Compound, Symmetry, Case, Theory, Remark, Result
Ni(111) bonded to KBr(110), -, -, ML-r2SCAN+rVV10 with HSE06 band edges, -, electron barrier 2.1 eV
Ag1 Co1 Ni3 Sn2 Sr2, "C2/m, monoclinic", -, ML-r²SCAN, -, shear modulus 29 GPa
tetragonal MgSiAs2(101)/rhombohedral RhF3(0001) junction, -, -, ML-r2SCAN+rVV10 with HSE06 band edges, -, valence offset (film less substrate) 1.7 eV
I4 Sn1 Yb1, "P2/m, monoclinic", -, ML-r2SCAN+rVV10, -, energy of formation -1.1 eV/atom
LiCuBi2, Pmmm, -, ML-r²SCAN, -, predicted band gap 0.0 eV
Ce1 O9 Rh1 Sc3 Sr1, "P21, monoclinic", -, ML-HSE, -, predicted band gap 2.7 eV
Al2 Rh1 Y1, "R-3m, rhombohedral", -, ML-r²SCAN, -, energy of formation -0.8 eV/atom
Ga1 Mo2 O4, "Fd-3m, cubic", (111)-oriented surface, ML-r²SCAN, -, surface energy 1.3 J/m2
amorphous Zn0.58Mg0.21B0.21O1.105, -, -, ML-r2SCAN with HSE06's shift, a learned potential made the glass; this method failed a lab check, predicted Tauc gap 3.2 eV
KZnSiO3(OH), P-1, -, ML-HSE, -, electronic permittivity 2.4
Mn1 Pd2 Si1, "Cmcm, orthorhombic", -, ML-r²SCAN, -, plasma frequency 4.8 eV
Co3Zr/SiO2 stack, -, -, ML-r²SCAN, a learned potential made the glass; this method failed a lab check, effective work function 3.9 eV
amorphous Hf0.73Pb0.19Ti0.08O1.81, -, -, ML-r²SCAN, a learned potential made the glass, static dielectric constant 21
Bi2 Ca1 Mg2, "P-3m1, trigonal", "C_Bi, in the growth that favours it most", ML-r2SCAN+rVV10 with HSE06 band edges, further charges may be stable, formation energy with Fermi level in mid gap 2.0 eV
Sr6HfO8, Fm-3m, "O migration by the vacancy mechanism, charge: -2, path: the easiest", ML-r2SCAN on a learned potential's paths, -, migration barrier 2.0 eV
digallium pentatelluride, "I4/m, tetragonal", "V_Ga, in the growth that favours it most", ML-r2SCAN+rVV10 with HSE06 band edges, further charges may be stable, formation energy with Fermi level in mid gap 1.0 eV